Mn in dilute solid solution in Ir (space group R-3m, No. 166) was studied in ML-r²SCAN+rVV10, where its heat of solution from its element equals -0.7 eV.

Pt in dilute solid solution in fcc Au was studied in ML-r2SCAN, where its heat of solution from its element equals 0.0 eV.